These calculated values have been blurred a little, so none is exact.

The value we adopt for the approximate dielectric-dependent hybrid + SOC valence band offset ΔE_v (positive if lower in the second layer) of the BaxSr1−xTiO3 (x = 0.5)/BiAlxY1−xO3 (x = 0.75) heterojunction, (001) orientation, at the in-plane lattice constant of KTaO3 is -0.5 eV.
Note on Hg0.5625Mg0.4375S/Hg0.25Mg0.75S on Hg0.25Mg0.75S(001): valence band offset ΔE_v (positive if lower in the second layer) with approximate HSE06 + SOC is 0.48 eV.
Checked the approximate HSE06 + SOC valence band offset ΔE_v (positive if lower in the second layer) for Si0.8125Ge0.1875/Si0.65625Ge0.34375 on Si0.75Ge0.25(001) and got about -0.25 eV.
At the approximate dielectric-dependent hybrid + SOC level, the valence band offset ΔE_v (positive if lower in the second layer) for the β-(AlxIn1−x)2O3 (x = 0.75)/β-Al0.25In0.25Ga1.5O3 heterojunction, (010) orientation, at the in-plane lattice constant of β-Al0.25In0.25Ga1.5O3 (remark: this method failed a lab check: barrier for holes) is about -0.26 eV.
The table lists the approximate HSE06 + SOC valence band offset ΔE_v (positive if lower in the second layer) for the GaAs1−xSbx (x = 0.375)/GaAs heterojunction, (001) orientation, at the in-plane lattice constant of GaAs as about 0.66 eV.
Result for the Ge/Si1−xGex (x = 0.875) heterojunction, (001) orientation, at the in-plane lattice constant of Ge0.875Sn0.125, approximate HSE06 + SOC level, valence band offset ΔE_v (positive if lower in the second layer): about 0.03 eV.
Checked the approximate HSE06 + SOC valence band offset ΔE_v (positive if lower in the second layer) for InAs0.1875Sb0.8125/In0.875Al0.125Sb on InSb(001) (remark: a layer has next to no gap) and got 0.0 eV.
Evaluating the valence band offset ΔE_v (positive if lower in the second layer) for the β-(AlxGa1−x)2O3 (x = 0.25)/β-AlInxGa1−xO3 (x = 0.5) heterojunction, (010) orientation, at the in-plane lattice constant of β-Al0.5Ga1.5O3 (remark: this method failed a lab check: barrier for holes) with approximate dielectric-dependent hybrid + SOC gives 0.15 eV.
Estimated valence band offset ΔE_v (positive if lower in the second layer) for LaScO3/Sr0.5Pb0.5Zr0.25Hf0.75O3 on LaScO3(001) (approximate dielectric-dependent hybrid + SOC): -1.0 eV.
Using approximate HSE06 + SOC, we find that the valence band offset ΔE_v (positive if lower in the second layer) for the In0.75Al0.25As0.375P0.625/InP heterojunction, (001) orientation, at the in-plane lattice constant of InP is -0.06 eV.
The approximate HSE06 + SOC result for the valence band offset ΔE_v (positive if lower in the second layer) of the AlP/InxGa1−xP (x = 0.25) heterojunction, (001) orientation, at the in-plane lattice constant of GaP is -0.82 eV.
With approximate HSE06 + SOC, the valence band offset ΔE_v (positive if lower in the second layer) for GaAs/Al0.4375Ga0.5625As0.375P0.625 on GaAs(001) is 0.4 eV.
The predicted valence band offset ΔE_v (positive if lower in the second layer) for the β-(AlxGa1−x)2O3 (x = 0.375)/β-AlInxGa1−xO3 (x = 0.25) heterojunction, (010) orientation, at the in-plane lattice constant of β-Al0.75Ga1.25O3 (remark: this method failed a lab check: barrier for holes), using approximate dielectric-dependent hybrid + SOC, is about 0.20 eV.
The approximate dielectric-dependent hybrid + SOC functional places the valence band offset ΔE_v (positive if lower in the second layer) for BaZr0.75Hf0.25O3/Ba0.5Sr0.5HfO3 on BaZr0.75Hf0.25O3(001) at 0.3 eV.
The approximate HSE06 + SOC value of the valence band offset ΔE_v (positive if lower in the second layer) for the Al0.1875Ga0.8125As0.3125P0.6875/GaP heterojunction, (001) orientation, at the in-plane lattice constant of GaP is 0.20 eV.
The value we adopt for the approximate dielectric-dependent hybrid + SOC valence band offset ΔE_v (positive if lower in the second layer) of BaTi0.5Ge0.5O3/Ba0.5Sr0.5TiO3 on BaTi0.5Ge0.5O3(001) is -0.13 eV.
